{"formula": "Ca2LaSi4", "sg": "Immm", "xc": "ML-r2SCAN meta-GGA", "estimated VBM–CBM gap [eV]": 0.0}
{"formula": "orthorhombic Ni8PdPt3Ir4O32", "sg": "Pmm2, no. 25", "case": "(010) facet", "xc": "ML-RPBE", "adsorption energy of atomic hydrogen at the GGA-RPBE level [eV]": -2.0}
{"formula": "rhombohedral ZnZrO3 (zinc zirconate)", "sg": "R3m, no. 160", "case": "(11-20) facet", "xc": "ML-r2SCAN meta-GGA", "specific surface energy [J/m²]": 1.3}
{"formula": "orthorhombic Pd5Pt2P", "sg": "Pbam, no. 55", "xc": "ML-r2SCAN meta-GGA", "bulk modulus B [GPa]": 195}
{"formula": "tetragonal RhBi2", "sg": "I4/mmm, no. 139", "case": "(301) facet", "xc": "ML-RPBE", "adsorption energy of atomic oxygen at the GGA-RPBE level [eV]": 1.3}
{"formula": "P42/m PdS(110) on I-42d CuGaS2(110)", "xc": "ML-r²SCAN+rVV10 with HSE06 band edges", "VBO (PdS relative to CuGaS2) [eV]": -0.3}
{"formula": "bilayer InBrS", "xc": "ML-r²SCAN+rVV10", "remark": "this method failed a lab check", "separation energy per unit area [J/m²]": 0.20}
{"formula": "Ag6Al", "sg": "R-3m", "case": "neutral Ag vacancy, Ag-rich", "xc": "ML-r2SCAN meta-GGA", "E_f [eV]": 0.6}
{"formula": "K2In2RuO6", "sg": "C2/m", "xc": "ML-HSE06 hybrid DFT", "estimated VBM–CBM gap [eV]": 1.8}
{"formula": "ZnGa2Se4 (001)/RbTmO2 (10-11) interface", "xc": "ML-r²SCAN+rVV10 with HSE06 band edges", "remark": "4f levels left out", "VBO (ZnGa2Se4 relative to RbTmO2) [eV]": 1.7}
{"formula": "triclinic KYHP3O10", "sg": "P-1, no. 2", "xc": "ML-r2SCAN meta-GGA", "average electron effective mass [mₑ]": 0.6}
{"formula": "CuS contact on CdS (0001)", "xc": "ML-r2SCAN meta-GGA", "interface energy [J/m²]": 0.7}
{"formula": "AuSb2As", "sg": "R-3m", "xc": "ML-r2SCAN meta-GGA", "shear modulus G [GPa]": 31}
{"formula": "amorphous As37Sr37Al26 oxide", "xc": "an ML model of a learned potential", "dens. [g/cm³]": 3.9}
{"formula": "orthorhombic Pr2MgNiO6", "sg": "Cmm2, no. 35", "case": "(010) facet", "xc": "ML-r2SCAN meta-GGA", "specific surface energy [J/m²]": 1.5}
{"formula": "rhombohedral Sr3Pd8Ga", "sg": "R3m, no. 160", "xc": "ML-r2SCAN meta-GGA", "formation energy per atom [eV atom⁻¹]": -0.5}
{"formula": "hexagonal Ca2MgLi3", "sg": "P63/mmc, no. 194", "case": "(0001) facet", "xc": "ML-RPBE", "adsorption energy of atomic nitrogen at the GGA-RPBE level [eV]": -1.3}
{"formula": "cubic Mg6As3P", "sg": "Ia-3, no. 206", "xc": "ML-r²SCAN+rVV10, quasi-harmonic to first order", "r²SCAN orientation-averaged coefficient of linear thermal expansion at room temperature [×10⁻⁶ K⁻¹]": 9}
{"formula": "ZrMo2 (111) deposited on Ag3Sn (100)", "xc": "ML-r²SCAN+rVV10", "remark": "this method failed a lab check", "work of separation per unit area [J/m²]": 3.4}
{"formula": "monoclinic Mg3Te2S", "sg": "Cc, no. 9", "case": "N(S) defect", "xc": "ML-r²SCAN+rVV10 with HSE06 band edges", "remark": "further charges may be stable", "(0/-1) level relative to the valence band maximum [eV]": 0.6}
{"formula": "CuPd (110)/NiGe (210) (MnP structure)", "xc": "ML-r²SCAN+rVV10", "remark": "this method failed a lab check", "interface separation energy [J/m²]": 2.9}
{"formula": "monoclinic HfO2 (10-1)/Lu2Si2O7 (010) interface", "xc": "ML-r²SCAN+rVV10 with HSE06 band edges", "VBO (HfO2 relative to Lu2Si2O7) [eV]": 0.3}
{"formula": "Pd3Ta on amorphous ZrO2", "xc": "ML-r2SCAN meta-GGA", "remark": "a learned potential made the glass; this method failed a lab check", "effective gate work function φ_m,eff [eV]": 4.4}
{"formula": "β-Al0.75In0.5Ga0.75O3/β-(Al0.625Ga0.375)2O3 heterojunction on β-Al0.25Ga1.75O3(010)", "xc": "an ML model of a dielectric-dependent hybrid+SOC", "remark": "this method failed a lab check", "CBO (β-Al1.25Ga0.75O3 relative to β-Al0.75In0.5Ga0.75O3) [eV]": 1.4}
{"formula": "triclinic Mg7NbV8O16", "sg": "P-1, no. 2", "xc": "ML-HSE06 hybrid DFT", "estimated VBM–CBM gap [eV]": 1.7}
{"formula": "orthorhombic Ag4Te3Pd2S2O2", "sg": "Pmmn, no. 59", "xc": "ML-r²SCAN+rVV10", "estimated VBM–CBM gap [eV]": 0.0}
{"formula": "Bi2ScFeO6", "sg": "R3", "xc": "ML-r²SCAN+U, with HSE06's ε∞", "total (electronic + ionic) dielectric constant": 40}
{"formula": "tetragonal La15Y4Mg", "sg": "P4/mmm, no. 123", "xc": "ML-r2SCAN meta-GGA", "formation energy per atom [eV atom⁻¹]": 0.0}
{"formula": "orthorhombic DyBiS", "sg": "Pmmn, no. 59", "xc": "ML-r²SCAN+rVV10", "shear modulus G [GPa]": 35}
{"formula": "Si0.28125Ge0.71875/Si0.34375Ge0.625Sn0.03125 on Si0.21875Ge0.78125(110)", "xc": "ML-HSE06+SOC", "remark": "this method failed a lab check", "VBO (Si0.28125Ge0.71875 relative to Si0.34375Ge0.625Sn0.03125) [eV]": 0.0}
{"formula": "Zn3BeTe4", "sg": "I-42m", "case": "Co on Zn's site", "xc": "ML-HSE06 hybrid DFT", "remark": "further charges may be stable", "(0/-1) level relative to the valence band maximum [eV]": 1.5}
{"formula": "a-As3S32Te42Zr23", "xc": "ML-r2SCAN meta-GGA", "remark": "a learned potential made the glass", "static dielectric constant ε_0": 23}